film of Y$_3$TaO$_7$(110) on CeO$_2$(111) by ML-r2SCAN+rVV10 with HSE06 band edges -> VBM of the film relative to the substrate 0.13 eV
monoclinic K$_3$Co$_2$F$_7$ (C2, No. 5), temp. 300 K by ML-r2SCAN+U -> κ$_{lat}$ without phonon-isotope scattering 1.84 W/(m·K)
Hf(10$\bar{1}$1) contact on tetragonal PbTiO$_3$(100) by ML-r2SCAN+rVV10 with HSE06 band edges (remark: this method failed a lab check) -> electron barrier height 0.16 eV
MoIr/ZnTe(001) Schottky junction by ML-r2SCAN with HSE06 band edges (remark: this method failed a lab check) -> electron barrier height 1.52 eV